Estimated by a model fitted to DFT

Calculations on C2/m TiO(20-1) on P4/nmm LaOBr(001) with ML-estimated r2SCAN+rVV10 (remark: this method failed a lab check: work of separation) yield a work of separation of 0.63 J/m².
With ML-estimated r2SCAN+rVV10, we obtain for CsCl-type VTc(111) on cubic Laves phase LuIr₂(100) a work of separation of 4.75 J/m².
Calculations on body-centered tetragonal Pa(101) on β-BaCu₄S₃(010) with ML-estimated r2SCAN+rVV10 (remark: this method failed a lab check: work of separation) yield a work of separation of 1.96 J/m².
With ML-estimated r2SCAN+rVV10, we obtain for a Li(110)/Hf-terminated SrHfO₃(010) stack (remark: this method failed a lab check: a work of adhesion's change between two substrates) a work of separation of 1.14 J/m².
Calculations on tetragonal TiSb₂(112) on cubic ZnS(110) with ML-estimated r2SCAN+rVV10 (remark: this method failed a lab check: work of separation) yield a work of separation of 0.97 J/m².
Calculations on cubic antiperovskite K₃OI(100) on cubic BaO(100) with ML-estimated r2SCAN+rVV10 yield a work of separation of 0.87 J/m².
Calculations on R-3m Y2C(0001) on P-31m PbSb2O6(11-20) with ML-estimated r2SCAN+rVV10 (remark: this method failed a lab check: work of separation) yield a work of separation of 4.72 J/m².
With ML-estimated r2SCAN+rVV10, we obtain for rhombohedral Ni₃S₂(101̄1) on cubic YPd₃(100) a work of separation of 2.59 J/m².
Calculations on L12 NbRh₃(111) on cubic ScB₁₂(111) with ML-estimated r2SCAN+rVV10 yield a work of separation of 5.74 J/m².
Calculations on I-43d Sc4C3(100) on Pa-3 MgTe2(100) with ML-estimated r2SCAN+rVV10 yield a work of separation of 2.29 J/m².
Calculations on hexagonal YGa₂(0001) on B2 HoHg(110) with ML-estimated r2SCAN+rVV10 yield a work of separation of 2.29 J/m².
With ML-estimated r2SCAN+rVV10, we obtain for hexagonal Ti₂AlC(0001) on orthorhombic V₂MoO₈(010) (remark: this method failed a lab check: work of separation) a work of separation of 5.11 J/m².
Calculations on R32 Ni3S2(10-11) on P63mc PbI2(0001) with ML-estimated r2SCAN+rVV10 (remark: this method failed a lab check: work of separation) yield a work of separation of 0.38 J/m².
With ML-estimated r2SCAN+rVV10, we obtain for Pm-3m TmMg(100) on I41/a SrWO4(001) (remark: this method failed a lab check: work of separation) a work of separation of 2.32 J/m².
Calculations on I4/mmm Pt2Si(112) on Fm-3m CaO(100) with ML-estimated r2SCAN+rVV10 (remark: this method failed a lab check: work of separation) yield a work of separation of 1.13 J/m².
Calculations on P-6m2 MoP(10-11) on Fm-3m Al(100) with ML-estimated r2SCAN+rVV10 yield a work of separation of 3.14 J/m².
Calculations on P4132 Ta3Al2C(100) on Fm-3m NdTe(100) with ML-estimated r2SCAN+rVV10 yield a work of separation of 1.98 J/m².
Calculations on tetragonal SnF₄(001) on rhombohedral AgInO₂(011̄2) with ML-estimated r2SCAN+rVV10 yield a work of separation of 0.38 J/m².
With ML-estimated r2SCAN+rVV10, we obtain for tetragonal TaO₂(101) on hexagonal Be(101̄0) a work of separation of 2.23 J/m².
With ML-estimated r2SCAN+rVV10, we obtain for tetragonal TiGa₃(101) on tetragonal Ni₃P(101) a work of separation of 3.45 J/m².
With ML-estimated r2SCAN+rVV10, we obtain for monoclinic Sc₂Si₂O₇(110) on half-Heusler LiAlSi(110) a work of separation of 0.81 J/m².
With ML-estimated r2SCAN+rVV10, we obtain for hexagonal Sc₅Ge₃(0001) on orthorhombic La₄O₄Se₃(100) (remark: this method failed a lab check: work of separation) a work of separation of 1.91 J/m².
With ML-estimated r2SCAN+rVV10, we obtain for R-3m RbHoS2(0001) on P63/mmc Sc2O2S(0001) a work of separation of 0.21 J/m².
With ML-estimated r2SCAN+rVV10, we obtain for I4/mcm Hf2Si(001) on Pm-3n V3Si(100) a work of separation of 4.47 J/m².
With ML-estimated r2SCAN+rVV10, we obtain for orthorhombic TiGe₂(111) on rhombohedral PdCoO₂(0001) a work of separation of 4.02 J/m².
Calculations on palmierite-type Sr₃V₂O₈(0001) on tetragonal LaOCl(001) with ML-estimated r2SCAN+rVV10 yield a work of separation of 0.3 J/m².
With ML-estimated r2SCAN+rVV10, we obtain for cubic LaMg(100) on orthorhombic PtGeSe(010) (remark: this method failed a lab check: work of separation) a work of separation of 2.2 J/m².
With ML-estimated r2SCAN+rVV10, we obtain for cubic Fe(110) on C54 RuAl₂(001) (remark: this method failed a lab check: work of separation) a work of separation of 4.16 J/m².
Calculations on monoclinic Pd₅B₂(100) on hexagonal AlN(112̄0) with ML-estimated r2SCAN+rVV10 (remark: this method failed a lab check: work of separation) yield a work of separation of 2.25 J/m².
With ML-estimated r2SCAN+rVV10, we obtain for a Ru(0001)/Co-terminated CoSi(111) stack (remark: this method has passed no lab check, and failed one on pairs that react) a work of separation of 4.25 J/m².
With ML-estimated r2SCAN+rVV10, we obtain for a Pb(001)/WB(110) stack (remark: this method has passed no lab check, and failed one on pairs that react) a work of separation of 1.46 J/m².
Calculations on cubic Nb₃Sn(100) on B1 CdO(100) with ML-estimated r2SCAN+rVV10 (remark: this method failed a lab check: work of separation) yield a work of separation of 2.32 J/m².